According to ML-r2SCAN, tetragonal V5WZn2 intermetallic [P-4m2, No. 115] has a formation enthalpy with spin-orbit coupling of -0.01 eV atom⁻¹. At the ML-r2SCAN shifted to the HSE06 gap level, MgInF5 [Pba2] shows a Vd of 86.